Properties predicted by machine learning for real and hypothetical materials (not simulated directly).

At the ML-r2SCAN meta-GGA level, amorphous Ge21Se63Te16 (remark: a learned potential made the glass) shows a static relative permittivity of 10. At the ML-r2SCAN+rVV10 level, melt-quenched amorphous Ge–Te–Se (7 at.% Ge, 51 at.% Te and 42 at.% Se) (remark: a learned potential made the glass) shows a density ρ of 5.1 g/cm3. According to ML-r2SCAN meta-GGA, a crystalline manganese electrode on hafnium oxide (remark: a learned potential made the glass) has an unrelaxed W<sub>ad</sub> of 2.8 J/m^2. According to ML-r2SCAN+rVV10 with HSE06 band edges, Ca on Au's site in K2AuP in Cmcm (in the growth that favours it most) (remark: further charges may be stable) has an E<sub>form</sub> (E<sub>F</sub> at midgap) of 1.5 eV.